Surrogate-model predictions

SnO (P4/nmm, tetragonal), Cr_i migration, tetragonal, q = +2 by ML-estimated DFT (r2SCAN) → migration barrier 0.73 eV
2H-WSe2, complex formed by Te substituting for Se and interstitial Fe by surrogate hybrid DFT (HSE06) (remark: shallow levels aren't counted) → transition level below conduction band (+2/+1) 0.95 eV
SiC (F-43m, cubic), migration of the Sc_Si–V_Si pair, 3C, q = -2 by surrogate hybrid DFT (HSE06) → migration barrier 3.97 eV
ZnO, complex formed by interstitial H and interstitial K by surrogate hybrid DFT (HSE06) → binding energy (positive if they attract) (between neutral defects) -0.33 eV
AlN, complex formed by Be substituting for Al and C substituting for Al by ML-predicted hybrid DFT (HSE06) → binding energy (positive if they attract) (Be_Al(-1) + C_Al(-2) → Be_Al–C_Al(-3)) -0.4 eV
GaN, complex formed by P substituting for Ga and interstitial Cu by ML-estimated hybrid DFT (HSE06) → binding energy (positive if they attract) (between neutral defects) 1.78 eV
GaP, complex formed by interstitial Cr and a P interstitial by ML-predicted hybrid DFT (HSE06) → binding energy (positive if they attract) (between neutral defects) 1.72 eV
Ge, complex formed by Cl on a lattice site and interstitial Li by estimated hybrid DFT (HSE06) → binding energy (positive if they attract) (between neutral defects) 1.01 eV